Estimates from a network trained on simulations for known or invented materials

At the ML-r2SCAN+rVV10 level, a-AlOxNy (N/(N+O) = 0.13) (remark: a learned potential made the glass) shows a Young's modulus of 173 GPa.

At the ML-HSE06 level, La₂Nb₂O₇ (Fd3̄m) shows an estimated band gap of 0.5 eV.

According to ML-HSE06, O₉TmV₃ (C2/c) has an electronic permittivity of 3.3.

At the ML-r2SCAN with HSE06's shift level, amorphous ZnO-GeO2-SrO (molar ratio 41:38:21) (remark: a learned potential made the glass; this method failed a lab check) shows an estimated Tauc gap of 3.6 eV.

According to ML-HSE06, BiCuSe₂ (Pnma) has an estimated band gap of 1.1 eV.

At the ML-r²SCAN level, a GeLaZn(101̄0) slab (P6₃/mmc) shows a work function of 2.7 eV.

At the ML-r2SCAN+U level, the (100) surface of ZnFeSi2O6 (C2/c) shows a surface energy of 0.9 J/m2.

According to ML-r2SCAN+rVV10, monolayer WSSe (S side down) on Ru(10-11) has a unrelaxed work of separation of 1.6 J/m².

According to ML-HSE06 + spin-orbit coupling, the In₀.₂₅Al₀.₁₈₇₅Ga₀.₅₆₂₅As/In₀.₅Al₀.₁₂₅Ga₀.₃₇₅P heterojunction on GaAs(001) (remark: this method failed a lab check) has a hole barrier from the first layer into the second of 0.5 eV.

At the ML-r2SCAN+rVV10 level, a neutral In-site vacancy in As₃InPd₃ (P6₃/mmc) (In-rich conditions) shows a formation energy of 1.5 eV.

At the ML-r2SCAN+rVV10 level, CuLi₆Pd₅Te₂ (C2) shows a formation energy of -0.5 eV/atom.

According to ML-r²SCAN, CuLa₃O₆ (Cmc2₁) has an estimated band gap of 0.7 eV.